Estimates, from a fitted model

For each compound: ML-estimated energy gap [eV]; ML-estimated coefficient of linear thermal expansion [×10⁻⁶ K⁻¹]; ML-estimated melting point [K]; ML-estimated ε_0
Ge<sub>2</sub>Se<sub>4</sub>Yb 0.95, 13.5, 1105, 20.9
Rb4Cu9(SbO3)4 2.15, 18.6, 976, 9.3
CuGd<sub>2</sub>KSe<sub>4</sub> 1.67, 15.3, 1473, 13.9
Cd<sub>2</sub>Mg<sub>2</sub>Se<sub>18</sub>Sn<sub>3</sub>Te<sub>10</sub> 1.11, 16.1, 816, 35.6
Ba<sub>1.764</sub>H<sub>2.529</sub>Cl<sub>0.6</sub>F<sub>0.4</sub> 3.31, 19.5, 1112, 10.0
ErLaO<sub>8</sub>V<sub>2</sub> 3.45, 4.6, 1923, 12.0
Ag<sub>6</sub>BiBrI<sub>2</sub>S<sub>3</sub> 1.22, 20.9, 880, 17.0
Cd<sub>3</sub>NdP<sub>3</sub> 0.81, 10.7, 1307, 21.0
BaLa2CoSe5 1.11, 15.9, 1616, 21.1
Cl<sub>2</sub>Mg<sub>3</sub>Te<sub>2</sub> 3.41, 19.3, 1152, 10.3
Cs2CdAu4S3.2O0.8 2.40, 25.3, 945, 9.7
K<sub>2</sub>S<sub>3</sub>Se 2.27, 33.3, 613, 7.3
Si<sub>2</sub>Fe<sub>0.99</sub>Co<sub>0.01</sub> 0.78, 8.0, 1603, 35.5
K<sub>4.52</sub>Ga<sub>0.48</sub>TeO<sub>6</sub> 3.50, 24.8, 1233, 8.5
CMg<sub>7</sub>N<sub>10</sub>W<sub>2</sub> 3.30, 8.9, 1733, 10.3
Hf0.97Ti0.03Se2 1.07, 13.3, 1664, 35.8
Zn4Si3PtO12 3.32, 5.4, 1555, 8.2
Zn<sub>0.9</sub>In<sub>0.1</sub>O 3.15, 5.2, 1928, 8.9
NaGeSb (P63mc) 0.55, 21.5, 805, 18.0
Sn0.1Ge0.9Se 1.08, 14.3, 786, 29.1
AsH<sub>6</sub>C<sub>3</sub>Se<sub>2</sub>O<sub>3</sub>F<sub>3</sub> 3.17, 27.4, 383, 5.3
Ca<sub>4</sub>Mg<sub>8</sub>Mo<sub>3</sub>N<sub>14</sub> 2.61, 9.4, 1717, 12.6
Ba<sub>2</sub>F<sub>2</sub>O<sub>9</sub>Ti<sub>4</sub> 3.20, 10.9, 1780, 37.9
CuI<sub>2</sub> 1.48, 23.0, 649, 7.9